Rough figures, taken from calculations and perturbed at random

## monoclinic hafnium(IV) oxide, Ba–Y defect pair (Ba_Hf–Y_Hf)
approximate HSE06 results
remark: Ba_Hf–Y_Hf(-1) has rearranged away from the named sites; the host may rearrange around Ba_Hf–Y_Hf(-1)
charge-state transition level (3−/−) referenced to the VBM: 2.08 eV